Neural-network predictions for known or invented materials.

## SrZnNiF6 [P-31c]
ML-r²SCAN+U results
ΔE to next VB (same spin): 0.00 eV

## Lu₆Si₂Ge [Pbam, No. 55]
ML-r2SCAN meta-GGA results
L* value: 76

## Na(110) on SiO₂(101) (α-cristobalite type)
ML-r²SCAN+rVV10 results
interfacial distance: 2.5 Å

## AuMgSb [F4̄3m, No. 216]
ML-r²SCAN+rVV10 results
visible light transmittance of a 10 nm film: 28 %